BaGa₂MgF₈ (space group P1̄) by ML-r2SCAN and HSE06 => n_max − n_min 0.070
Cd₃IrO₆ (space group P2/c) by ML-r2SCAN, of the electrons alone, at long wavelengths => n_max − n_min 0.245
TlTaO₂F₂ (space group P2₁/c) by ML-HSE => n_max − n_min 0.131
RaPbTi2O6 (space group P63mc) by ML-r2SCANh, of the electrons alone, at long wavelengths => n_max − n_min 0.079
Cu₂Br₃F₁₃ (space group P1̄) by ML-PBE0, of the electrons alone, at long wavelengths => n_max − n_min 0.688
CsSc₂UCuS₈ (space group C2/c) by ML-HSE => n_max − n_min 0.658
La2OF4 (space group R-3m) by ML-r²SCAN => n_max − n_min 0.031
Sr₂Si₂As₃P (space group C2) by ML-r2SCANh, of the electrons alone, at long wavelengths => n_max − n_min 0.192
CrO₂ (chromium(IV) oxide) (space group P6₂22) by ML-HSE => n_max − n_min 0.414
Na2TiAl2Te4Se (space group Pmma) by ML-r2SCAN, of the electrons alone, at long wavelengths => n_max − n_min 0.485
In₇Ga₇Se₂₀ (space group R32) by ML-HSE => n_max − n_min 0.030
Ba₄Sr₆Cu₅Si₁₀O₃₅ (space group P4̄2₁m) by ML-r2SCAN and HSE06 => n_max − n_min 0.029
Cu3Zn(OH)6N2 (space group Cm) by ML-r2SCAN and HSE06 => n_max − n_min 0.113
BaCa₂Y₆O₁₂ (space group I4̄2d) by ML-r²SCAN => n_max − n_min 0.011
Sc₃GaS₆ (space group Cmc2₁) by ML-HSE => n_max − n_min 0.100
Y3Mg2ScSe8 (space group P-4m2) by ML-HSE => n_max − n_min 0.026
Hf₂TiGe₃S₁₂ (space group P2₁) by ML-r2SCAN and r2SCAN+rVV10 => n_max − n_min 0.539
Ba₃CdO₄ (space group Pm3̄m) by ML-r2SCAN, of the electrons alone, at long wavelengths => n_max − n_min 0.002
BaAg₂SnSe₂S₂ (space group Ama2) by ML-HSE => n_max − n_min 0.220
NaUO₂(BO₃) (space group Pbcm) by ML-r²SCAN => n_max − n_min 0.105
BaNdAgS₃ (space group C2/m) by ML-HSE => n_max − n_min 0.057
CaTi₅O₁₁ (space group Pnma) by ML-r²SCAN => n_max − n_min 0.103
La6O8Se (space group R-3) by ML-r2SCAN, of the electrons alone, at long wavelengths => n_max − n_min 0.026
BaSbVO₆ (space group P312) by ML-HSE => n_max − n_min 0.316
InSeI (indium selenide iodide) (space group P2₁/c) by ML-HSE06, of the electrons alone, at long wavelengths => n_max − n_min 0.194
CdGa₂O₄ (cadmium gallium oxide) (space group Fd3̄m) by ML-r2SCAN, of the electrons alone, at long wavelengths => n_max − n_min 0.000
CsNpS2(NS3)3 (space group C2/c) by ML-r2SCAN and HSE06 => n_max − n_min 0.329
Fe₃BiO₆ (space group R3̄) by ML-HSE06, of the electrons alone, at long wavelengths => n_max − n_min 0.070
Sc₁₀V₄O₂₅ (space group P2/c) by ML-HSE => n_max − n_min 0.073
EuHfSi₂O₇ (space group C2) by ML-HSE => n_max − n_min 0.045
K₃RbAg₈B₄O₁₂ (space group Pnma) by ML-r²SCAN => n_max − n_min 0.054
NaHgBr3 (space group Cmc21) by ML-r2SCAN, of the electrons alone, at long wavelengths => n_max − n_min 0.172